Values estimated by a neural network for real and hypothetical materials (not simulated directly).

| formula | space group | system | theory | remark | transition level above valence band (+1/0) [eV] |
|---|---|---|---|---|---|
| Ca6Bi2AsP | P21/c | Se on P's site | ML-r2SCAN+rVV10 with HSE06 band edges | further charges may be stable | 1.4 |
| Cs₂SrPa₂O₇ | I4/mmm, tetragonal | V_O defect | ML-r2SCAN with HSE06 band edges | further charges may be stable | 4.0 |
| Cu₃Ga₃Te₄Se₂ | C2, monoclinic | Cd_Cu defect | ML-r2SCAN+rVV10 with HSE06 band edges | further charges may be stable | 1.3 |
| AgGaTe2 | I-42d | interstitial Ga | ML-HSE06 | further charges may be stable | 1.3 |